Estimates for ideal, clean interfaces

{"formula": "orthorhombic gallium(001)/titanium disilicide (111) (Fddd) junction", "xc": "surrogate r²SCAN+rVV10", "work of interfacial separation [J m⁻²]": 1.6}
{"formula": "Pm-3m ThTe(111) on Cmce CoGe2(110)", "xc": "surrogate r²SCAN+rVV10", "work of interfacial separation [J m⁻²]": 3}
{"formula": "hexagonal tantalum diboride (0001)/rhombohedral Sb2TeSe2(0001) junction", "xc": "surrogate r²SCAN+rVV10", "remark": "this method failed a lab check: work of separation", "work of interfacial separation [J m⁻²]": 2.5}
{"formula": "hexagonal titanium diboride (10-11)/cubic iron(II,III) oxide (110) junction", "xc": "surrogate r²SCAN+rVV10", "work of interfacial separation [J m⁻²]": 3.5}
{"formula": "Immm CsS(011) on Fm-3m ScN(100)", "xc": "surrogate r²SCAN+rVV10", "work of interfacial separation [J m⁻²]": 0.4}
{"formula": "cubic diiridium phosphide (110)/rhombohedral bismuth triiodide (01-12) junction", "xc": "surrogate r²SCAN+rVV10", "remark": "this method failed a lab check: work of separation", "work of interfacial separation [J m⁻²]": 1.1}
{"formula": "Im-3m Ta(110) on Pnma GeS(001)", "xc": "surrogate r²SCAN+rVV10", "remark": "this method failed a lab check: work of separation", "work of interfacial separation [J m⁻²]": 2.5}
{"formula": "iridium(001)/Sr-ended orthorhombic perovskite-structured strontium hafnate (010) interface", "xc": "surrogate r²SCAN+rVV10", "remark": "this method failed a lab check: a work of adhesion's change between two substrates", "work of separation (WoS) [J m⁻²]": 1.3}
{"formula": "ruthenium(0001)/Ti-ended Mn5Si3-structured pentatitanium trisilicide (10−11) interface", "xc": "surrogate r²SCAN+rVV10", "remark": "this method has passed no lab check, and failed one on pairs that react", "work of separation (WoS) [J m⁻²]": 4.9}
{"formula": "cubic zirconia(111)/rhombohedral chromium tribromide (0001) junction", "xc": "surrogate r²SCAN+rVV10", "work of interfacial separation [J m⁻²]": 0.3}
{"formula": "cubic scandium dodecaboride (110)/rhombohedral Ca2PI(10-14) junction", "xc": "surrogate r²SCAN+rVV10", "remark": "this method failed a lab check: work of separation", "work of interfacial separation [J m⁻²]": 1.6}
{"formula": "tetragonal Gd2BiO2(101)/cubic potassium(110) junction", "xc": "surrogate r²SCAN+rVV10", "work of interfacial separation [J m⁻²]": 0.9}
{"formula": "cubic potassium zinc fluoride (100)/orthorhombic Te2SO7(010) junction", "xc": "surrogate r²SCAN+rVV10", "work of interfacial separation [J m⁻²]": 0.1}
{"formula": "orthorhombic sodium pentasulfide (110)/cubic boron phosphide (110) junction", "xc": "surrogate r²SCAN+rVV10", "work of interfacial separation [J m⁻²]": 0.3}
{"formula": "cubic molybdenum(111)/cubic yttrium dihydride (111) junction", "xc": "surrogate r²SCAN+rVV10", "work of interfacial separation [J m⁻²]": 2.3}
{"formula": "P-4m2 Si3Ge(112) [diamond structure (110)] on I-42d CuInS2(110)", "xc": "surrogate r²SCAN+rVV10", "work of interfacial separation [J m⁻²]": 2}